formula  symmetry  functional  magnitude of dh [pC/N]
CdTiTa2O8  P2  ML-r²SCAN  2.8
Li3Co(CO3)(NbO4)  P21  ML-r²SCAN+U and HSE06  1.0
In2SeTe2  I41md  ML-r²SCAN+rVV10 and r²SCAN  1.7
AlNbO4  I41md  ML-r²SCAN  1.2
Zr2Pt2GaAl  I-42d  ML-r²SCAN  0.1
Ba7Cl2F12  P-6  ML-r²SCAN  0.1
Al5As5SeS5  Fdd2  ML-r²SCAN+rVV10 and r²SCAN  1.8
AlAgCr2O8  I-4  ML-r²SCAN  0.0
S(ClO3)2  P21  ML-r²SCAN  3.3
CuZn2GaSe4  I-42m  ML-r²SCAN  0.0
HgMnIn4S8  Cm  ML-r²SCAN+rVV10 and PBEsol+U  4.1
SrNb2NiSe5O14  Cc  ML-r²SCAN and HSE06  8.2
MgGaInSe4  I-4  ML-r²SCAN+rVV10 and r²SCAN  0.0
CuNiP4O12  C2  ML-r²SCAN+U and HSE06  1.8
Mg5Sb2Te8  I-4m2  ML-r²SCAN+rVV10 and r²SCAN  0.2
KSc19Mn3Cr2O44  P1  ML-r²SCAN  2.3
AuTi3O8  Cm  ML-PBEsol+U  5.8
SiAs4Se8  F-43m  ML-r²SCAN+rVV10 and r²SCAN  0.0
Y5AgO8  I-4  ML-r²SCAN  0.0
KCu2NbSe4  P21  ML-r²SCAN+rVV10 and r²SCAN  2.3
CuP3O8  Cm  ML-PBEsol+U  7.3
Li6TaVSe8  F-43m  ML-r²SCAN  0.1
RhAgCr2O8  I-4  ML-r²SCAN  0.1
Ba2TePb2S9  P213  ML-r²SCAN+rVV10 and r²SCAN  0.3